Machine-learning estimates for materials that may not exist (not simulated directly)

Calculations on Cs$_{2}$RbAlF$_{6}$ (R$\bar{3}$m) with ML-r2SCAN shifted to the HSE06 gap yield a direct optical absorption onset E$_{onset}$ at 10 μm⁻¹ of 9.96 eV.